Estimates, from a fitted model

# ML-estimated band gap [eV]; ML-estimated Debye temperature [K]; ML-estimated melting point [kelvin]
Sb0.04In0.96S: 1.63, 220, 1100
Ca2NCl (R-3m, rhombohedral): 3.06, 440, 1800
In0.9Si0.1Te: 0.65, 160, 860
K0.7Rb2.3LuP2O8: 7.13, 350, 1600
Bi0.1Sb1.9Te3: 0.23, 160, 860
Fe0.94Co0.06Sb2S4: 0.91, 240, 920
GaCuHg2S4 (I-4): 1.07, 220, 1200
NiAl0.4Cr0.6O2: 1.90, 520, 1900
Ge0.9Sn0.1O2: 4.41, 550, 1400
IRuPbO2: 1.12, 180, 1100
AlCoY3Se7: 1.27, 250, 1500
Ga1.2Sb0.8Se0.3: 0.77, 270, 1000
BeZr2K4I14: 2.20, 120, 790
BaLi2SnSe1.2S2.8: 2.77, 250, 1300
Ca2MnSeO6: 2.38, 450, 1500
BiFe2GdTe6: 0.22, 170, 1100
ZrBr4: 3.69, 130, 590
KSrP3O9: 7.60, 400, 1200
Mn0.95Zn0.05PbTeO6: 2.27, 340, 1300
K4Cd0.4Be0.6P2: 1.52, 220, 970
TeAsI: 1.28, 150, 620
Si0.25Ge0.75O2: 5.74, 430, 1400
BPSe4: 2.18, 170, 750
Pb0.4Ca0.3Cd0.15Ba0.15MoO4: 3.31, 290, 1300
AsSBr: 2.40, 160, 470
Bi3Yb2HO8: 3.04, 280, 1400
ZnSrBAs: 1.04, 330, 1500
AlLiB6: 1.89, 1100, 1900
Fe2HfEuSe5: 0.89, 210, 1400
InN0.85C0.15: 0.82, 370, 1400
Cs2SnBr4.21Cl1.79 (Fm-3m): 3.27, 120, 780
In5Zn4CsS12: 2.79, 240, 1300